* amorphous Al2O3 with a Sn3Ta metal gate: ML-r2SCAN (remark: a learned potential made the glass) unrelaxed W_sep 0.4 J m-2
* RhAu on amorphous HfO2: ML-r2SCAN (remark: a learned potential made the glass) unrelaxed W_sep 0.9 J m-2
* amorphous HfO2 with a Ti3Ir metal gate, with 4.5 O/nm² at the interface: ML-r2SCAN (remark: a learned potential made the glass) unrelaxed W_sep 4.0 J m-2
* crystalline HfYN2 on amorphous Al2O3: ML-r2SCAN (remark: a learned potential made the glass) unrelaxed W_sep 1.7 J m-2
* amorphous HfO2 with a crystalline MoPd metal gate: ML-r2SCAN (remark: a learned potential made the glass) unrelaxed W_sep 2.2 J m-2
* Tl3W on amorphous ZrO2: ML-r2SCAN (remark: a learned potential made the glass) unrelaxed W_sep 0.4 J m-2
* amorphous Al2O3 with a Ti3Re metal gate: ML-r2SCAN (remark: a learned potential made the glass) unrelaxed W_sep 3.6 J m-2
* amorphous HfO2 with a crystalline ReTi metal gate: ML-r2SCAN (remark: a learned potential made the glass) unrelaxed W_sep 3.9 J m-2